Estimates for ideal, clean interfaces

cubic TaC(100)/cubic AlSb(100)
functional: ML-r2SCAN+rVV10
remark: this method failed a lab check: work of separation
work of separation: 1.41 J/m²

rhombohedral Bi3Se4(0001)/cubic Sc3InN(100)
functional: ML-r2SCAN+rVV10
work of separation: 2.67 J/m²

pyroxene-type BiGaO3(001)/tetragonal NiSi3P4(100)
functional: ML-r2SCAN+rVV10
work of separation: 1.09 J/m²

cubic Sr3SnO(110)/cubic Ir3Ge7(110)
functional: ML-r2SCAN+rVV10
work of separation: 1.68 J/m²

trigonal BaSb2O6(10-12)/tetragonal Si3Ge(110) [diamond structure (100)]
functional: ML-r2SCAN+rVV10
work of separation: 2.81 J/m²

hexagonal ScTe(10-13)/fcc Pt(100)
functional: ML-r2SCAN+rVV10
work of separation: 4.15 J/m²

orthorhombic PtSi(101)/tetragonal AgAuF4(110)
functional: ML-r2SCAN+rVV10
remark: this method failed a lab check: work of separation
work of separation: 1.51 J/m²

NaCl-type NdTe(100)/monoclinic Nb2Se(100)
functional: ML-r2SCAN+rVV10
work of separation: 1.24 J/m²

cubic Laves phase YPt2(110)/monoclinic InNbO4(110)
functional: ML-r2SCAN+rVV10
remark: this method failed a lab check: work of separation
work of separation: 2.84 J/m²

P42/mnm IrO2(110) on P63cm YInO3(10-10)
functional: ML-r2SCAN+rVV10
remark: this method failed a lab check: work of separation
work of separation: 1.95 J/m²

cubic RbGeI3(100)/cubic BaZrO3(100)
functional: ML-r2SCAN+rVV10
work of separation: 0.62 J/m²

γ′-Cu3Al(021)/cubic AgBr(111)
functional: ML-r2SCAN+rVV10
remark: this method failed a lab check: work of separation
work of separation: 1.16 J/m²

orthorhombic CoB(001)/hexagonal Sc5Si3(0001)
functional: ML-r2SCAN+rVV10
work of separation: 3.7 J/m²

fcc Cu(100)/orthorhombic SrNbO3(101)
functional: ML-r2SCAN+rVV10
work of separation: 1.73 J/m²

I4/mcm Ta2Ni(211) on P4/nmm LaCuOSe(100)
functional: ML-r2SCAN+rVV10
remark: this method failed a lab check: work of separation
work of separation: 2.44 J/m²

tetragonal CuAu(101)/TaN(11-20) (P-62m)
functional: ML-r2SCAN+rVV10
work of separation: 1.93 J/m²

tetragonal MoSi2(101)/tetragonal SrWO4(101)
functional: ML-r2SCAN+rVV10
remark: this method failed a lab check: work of separation
work of separation: 0.64 J/m²

hexagonal Zn(0001)/tetragonal NbAs(101)
functional: ML-r2SCAN+rVV10
work of separation: 1.76 J/m²

cubic HoTe(100)/cubic CoAl(100)
functional: ML-r2SCAN+rVV10
work of separation: 2.95 J/m²

cubic YPd3(111)/hexagonal Pd2Ge(11-21)
functional: ML-r2SCAN+rVV10
work of separation: 2.99 J/m²

I41/amd Sn(101) on F-43m ZnS(111)B
functional: ML-r2SCAN+rVV10
remark: this method failed a lab check: work of separation
work of separation: 0.84 J/m²

monoclinic Pt3Si(11-1)/monoclinic Zn2V2O7(110)
functional: ML-r2SCAN+rVV10
remark: this method failed a lab check: work of separation
work of separation: 0.99 J/m²

B2 ErMg(110)/hexagonal La(0001)
functional: ML-r2SCAN+rVV10
work of separation: 1.84 J/m²

orthorhombic Ag5SbS4(110)/rhombohedral KLaTe2(01-12)
functional: ML-r2SCAN+rVV10
work of separation: 1.03 J/m²